Estimated by a model fitted to DFT

compound & symmetry & case & theory & remark & result \\
\hline
diamond-cubic Ge & Fd-3m & O on Ge's site next to interstitial O & ML-HSE06 & - & binding energy of the complex formed via O_Ge(0) + O_i(0) → O_Ge–O_i(0) 1.2 eV \\
rutile GeO2 & P42/mnm, #136 & K at an interstitial site neighboring vanadium at an interstitial site & surrogate HSE & - & association energy ((K_i–vanadium_i)⁴⁺ from K_i¹⁺ + vanadium_i³⁺, positive = bound) -0.74 eV \\
HfSiO4 & I41/amd & Nb_int^+2, zircon-type & estimated r2SCAN & - & diffusion barrier 0.54 eV \\
diamond cubic Si & - & nearest-neighbour configuration of a single Si vacancy and the Al-on-Si substitution & estimated HSE06 & shallow levels aren't counted & (-1/-2) level measured from the valence band maximum 1.08 eV \\
zircon, ZrSiO4 & - & Ca_Zr-W_Zr pair & ML-HSE06 & shallow levels aren't counted & ε(+2/0) referenced to the valence band edge 0.39 eV \\
ferroelectric orthorhombic HfO2 & - & substitutional Mo on the Hf sublattice next to a missing O atom & ML-HSE06 & shallow levels aren't counted & +2/+1 level relative to the VBM 3.54 eV \\
m-ZrO2 & - & nearest-neighbor pair of Sr substituting for Zr and In at a Zr site & ML-HSE06 & shallow levels aren't counted & transition level above valence band (-1/-3) 1.75 eV \\
anatase TiO2 & I41/amd & Ge_Ti-C_i complex & ML-HSE06 & - & pair binding energy for a Fermi level at the conduction band's bottom 0.3 eV \\